ML estimates (not calculations):

Within ML-DFT (PBEsol), PrRu3As2 in P6/mmm is found to have a bulk resistivity at room temperature of 33.0 μΩ·cm.
Within ML-PBEsol + spin-orbit coupling, TmAl in Fm-3m is found to have a bulk resistivity at room temperature of 22.8 μΩ·cm.
Mn2Nb2FeC2 in Cmcm was studied in ML-r2SCAN meta-GGA, where its bulk resistivity at room temperature equals 60 μΩ·cm.
Within ML-r2SCAN meta-GGA, La4HgS2 in Cmcm is found to have a bulk resistivity at room temperature of 108 μΩ·cm.
Pd3Te2 in Cmcm was studied in ML-PBEsol + spin-orbit coupling, where its bulk resistivity at room temperature equals 38.5 μΩ·cm.
SrNbO3 in Pnma was studied in ML-r2SCAN meta-GGA, where its bulk resistivity at room temperature equals 13.9 μΩ·cm.
Th4AsSe3 in Cmmm was studied in ML-r2SCAN meta-GGA, where its bulk resistivity at room temperature equals 28.7 μΩ·cm.
Ti6Al5CrCu2 in P63mc was studied in ML-r2SCAN meta-GGA, where its bulk resistivity at room temperature equals 112 μΩ·cm.
NbPd2 in P4/mmm was studied in ML-r2SCAN meta-GGA, where its bulk resistivity at room temperature equals 10.3 μΩ·cm.
Within ML-r2SCAN meta-GGA, TiIn3 in Pm-3m is found to have a bulk resistivity at room temperature of 27.6 μΩ·cm.
Hf3Ta9Ge4B16 in Pmm2 was studied in ML-r2SCAN meta-GGA, where its bulk resistivity at room temperature equals 17.3 μΩ·cm.
Within ML-DFT (PBEsol), Zr2InC in P63/mmc is found to have a bulk resistivity at room temperature of 13.9 μΩ·cm.
Within ML-PBEsol + spin-orbit coupling, MnFeP in Pnma is found to have a bulk resistivity at room temperature of 85 μΩ·cm.
Ni4Be3Ga2 in R-3m was studied in ML-r2SCAN meta-GGA, where its bulk resistivity at room temperature equals 10.4 μΩ·cm.
Within ML-r2SCAN meta-GGA, LaMg3Ag4 in R-3m is found to have a bulk resistivity at room temperature of 23.8 μΩ·cm.
Within ML-DFT (PBEsol), Mg3Pt5B in P-31m is found to have a bulk resistivity at room temperature of 12.9 μΩ·cm.
Within ML-DFT (PBEsol), MnRhAl3 in I4mm is found to have a bulk resistivity at room temperature of 27.4 μΩ·cm.
Ta4NbC4 in I4/m was studied in ML-r2SCAN meta-GGA, where its bulk resistivity at room temperature equals 29.3 μΩ·cm.
Within ML-DFT (PBEsol), Sn6IrSi in Pmm2 is found to have a bulk resistivity at room temperature of 34.6 μΩ·cm.
Ti2VIr3W5 in P1 was studied in ML-r2SCAN meta-GGA, where its bulk resistivity at room temperature equals 26.9 μΩ·cm.
Within ML-r2SCAN meta-GGA, CaGa3Fe6 in Fm-3m is found to have a bulk resistivity at room temperature of 37.1 μΩ·cm.
Within ML-DFT (PBEsol), MgMn4GaC2 in P-6m2 is found to have a bulk resistivity at room temperature of 59 μΩ·cm.
In4Bi3Sb in I-42m was studied in ML-r2SCAN meta-GGA, where its bulk resistivity at room temperature equals 57 μΩ·cm.
Within ML-r2SCAN meta-GGA, Ru7Ti3 in P63mc is found to have a bulk resistivity at room temperature of 140 μΩ·cm.